Estimated by a model fitted to DFT

tetragonal Ti₅Se₄(110) on an olivine-type Ca₂GeO₄(100) substrate / ML-predicted r²SCAN+rVV10 (remark: this method failed a lab check: work of separation) / W_sep: 0.97 J/m2
P-1 Bi4O7(010) on Fmmm Rb2P3(111) / ML-predicted r²SCAN+rVV10 / W_sep: 0.83 J/m2